Surrogate-model predictions

PrMg(100) covered by LiPd(10$\bar{1}$0) | ML-r2SCAN+rVV10 | ideal work of separation (W$_{sep}$) 2.78 J/m2
P4/mmm TaRu(111) on P4/mmm Ba2Nb5O9(001) | ML-r2SCAN+rVV10 | ideal work of separation (W$_{sep}$) 2.81 J/m2
NbIr(101) covered by CuS(0001) | ML-r2SCAN+rVV10 | ideal work of separation (W$_{sep}$) 3.12 J/m2
ZrH$_2$(101) covered by LaRu$_2$(100) | ML-r2SCAN+rVV10 | ideal work of separation (W$_{sep}$) 2.49 J/m2
Ta$_4$AlC$_3$(0001) covered by Pd$_4$Se(001) | ML-r2SCAN+rVV10 | ideal work of separation (W$_{sep}$) 4.87 J/m2
SrCuAs(10$\bar{1}$0) covered by BaHfN$_2$(001) | ML-r2SCAN+rVV10 | ideal work of separation (W$_{sep}$) 1.27 J/m2
MgTiO$_3$(01$\bar{1}$2) covered by Ti(10$\bar{1}$1) | ML-r2SCAN+rVV10 (remark: this method failed a lab check: work of separation) | ideal work of separation (W$_{sep}$) 2.59 J/m2
Cu(110) covered by SrPd$_2$(100) | ML-r2SCAN+rVV10 | ideal work of separation (W$_{sep}$) 2.41 J/m2
Ni$_3$Ge(100) covered by Cr$_3$C$_2$(001) | ML-r2SCAN+rVV10 | ideal work of separation (W$_{sep}$) 5.42 J/m2
Ru(0001) coating on IrO$_2$(101) | ML-r2SCAN+rVV10 (remark: this method has passed no lab check, and failed one on pairs that react) | separation work 3.54 J/m2
SiS$_2$(110) covered by KAlF$_4$(001) | ML-r2SCAN+rVV10 | ideal work of separation (W$_{sep}$) 0.11 J/m2
Mg$_2$Sn(110) covered by SrN$_6$(011) | ML-r2SCAN+rVV10 | ideal work of separation (W$_{sep}$) 0.58 J/m2
Nb$_6$C$_5$(021) covered by HfRu(110) | ML-r2SCAN+rVV10 | ideal work of separation (W$_{sep}$) 3.95 J/m2
TbMg(100) covered by LaZn$_5$(10$\bar{1}$0) | ML-r2SCAN+rVV10 | ideal work of separation (W$_{sep}$) 2.53 J/m2
ScRh$_3$(111) covered by Ir(111) | ML-r2SCAN+rVV10 | ideal work of separation (W$_{sep}$) 5.35 J/m2
Pb(111) covered by Ru$_7$B$_3$(0001) | ML-r2SCAN+rVV10 | ideal work of separation (W$_{sep}$) 3.05 J/m2
Fe(110) on B-ended MoB2(0001) (rhombohedral MoB2 structure) | ML-r2SCAN+rVV10 (remark: this method has passed no lab check, and failed one on pairs that react) | separation work 4.75 J/m2
thallium hexachloroplatinate (110) (Fm-3m) with a Ca3SnO (110) (Pm-3m) overlayer | ML-r2SCAN+rVV10 | ideal work of separation (W$_{sep}$) 1.72 J/m2
NdZn(110) covered by Pd(110) | ML-r2SCAN+rVV10 | ideal work of separation (W$_{sep}$) 3.89 J/m2
Ta$_2$GaC(0001) covered by LaSn$_3$(110) | ML-r2SCAN+rVV10 | ideal work of separation (W$_{sep}$) 2.82 J/m2
Pm-3m ScPt(111) on Fd-3m LaRu2(111) | ML-r2SCAN+rVV10 | ideal work of separation (W$_{sep}$) 2.64 J/m2
P63/mmc C(0001) on Pnma SrZnO2(001) | ML-r2SCAN+rVV10 (remark: this method failed a lab check: work of separation) | ideal work of separation (W$_{sep}$) 0.37 J/m2
AlGaN$_2$(100) [wurtzite (11-20)] covered by Ta$_2$N(10$\bar{1}$0) | ML-r2SCAN+rVV10 (remark: this method failed a lab check: work of separation) | ideal work of separation (W$_{sep}$) 3.74 J/m2
P-3m1 TiS2(0001) on F-43m ZnTe(110) | ML-r2SCAN+rVV10 | ideal work of separation (W$_{sep}$) 0.23 J/m2